compound & symmetry & system & functional & remark & result \\
\hline
amorphous Al33Sr32Si18Ta17 oxide & - & - & ML-r2SCAN & a learned potential made the glass & formation energy -3.17 eV/atom \\
LiTl (110) [Pm-3m] on a NiP (10-10) [P6_3/mmc] substrate & - & - & ML-r2SCAN+rVV10 & this method failed a lab check & work of separation 1.57 J/m² \\
bilayer ZnAsSe3 & - & - & ML-r2SCAN+rVV10 & this method failed a lab check & work of separation 0.275 J/m² \\
Ni2Ge on GaN(0001) & - & - & ML-r2SCAN with HSE06 band edges & this method failed a lab check & electron barrier 1.12 eV \\
AgGa7 & Fm-3m & - & ML-r2SCAN & - & estimated band gap 0.00 eV \\
S & P3_121 & substitutional N & ML-r2SCAN+rVV10 with HSE06 band edges & further charges may be stable & transition level above valence band (0/-1) 1.28 eV \\
V6IrSn & Pm-3 & - & ML-r2SCAN & - & plasma frequency 2.59 eV \\
melt-quenched amorphous SiBaON (28.4 at.% Si, 14 at.% Ba, 31.1 at.% O and 26.5 at.% N) & - & - & ML-r2SCAN+rVV10 & a learned potential made the glass & formation energy -2.22 eV/atom \\
Fm-3m KCl(100) on P63/mmc WSe2(0001) & - & - & ML-r2SCAN+rVV10 with HSE06 band edges & - & valence offset (film less substrate) -2.20 eV \\
melt-quenched amorphous aluminum zinc hafnium oxide (Zn/(Al+Zn+Hf) = 0.37, Hf/(Al+Zn+Hf) = 0.23) & - & - & ML-r2SCAN+rVV10 & a learned potential made the glass & Young's modulus 124 GPa \\
InGe2SbTe3 & P-3m1 & - & ML-r2SCAN+rVV10 & - & estimated band gap 0.00 eV \\
Cs5Ba3Sn5As2P7 & Pnma & temperature: 300 K & ML-r2SCAN+rVV10 & - & isotopically pure lattice thermal conductivity 0.49 W/(m K) \\
Sr2Au4CuGa3 & P-4m2 & - & ML-r2SCAN & - & plasma frequency 4.94 eV \\
two-layer TiBr2 & - & - & ML-r2SCAN+rVV10 & this method failed a lab check & work of separation 0.201 J/m² \\
SmCrTeO6 & P-31c & - & ML-r2SCAN, quasi-harmonic to first order & - & mean linear thermal expansion at 300 K by r2SCAN 4.0 10⁻⁶/K \\
SrCd2P2 & P-3m1 & (0001)-oriented surface & ML-r2SCAN & - & ionization energy 4.30 eV \\